According to ML-r2SCAN meta-GGA, Ti₆Co₃Cu₆Ni₈ (space group R3m, No. 160) has a shear modulus of 77 GPa.
According to ML-r2SCAN meta-GGA, amorphous Hf41Al35Zr24 oxide (remark: a learned potential made the glass) has a total dielectric constant (electronic + ionic) of 16.8.
At the ML-r2SCAN+rVV10 with HSE06 band edges level, As on Ge's site in BaGeSiS4 (space group P21/m) (remark: further charges may be stable) shows a (1+/0) level relative to the valence band maximum of 1.93 eV.
At the ML model of a dielectric-dependent hybrid + spin-orbit coupling level, the CaZrO₃/LaAl₀.₅Sc₀.₅O₃ heterojunction on a (001) KTaO₃ substrate (remark: this method failed a lab check) shows a conduction band discontinuity ΔE_c (positive if higher in LaAl₀.₅Sc₀.₅O₃) of 0.62 eV.